Properties predicted by machine learning for real and hypothetical materials (not calculations)

* CoSb on GaSb(001): ML-r²SCAN with HSE06 band edges (remark: this method failed a lab check) electron barrier 0.46 eV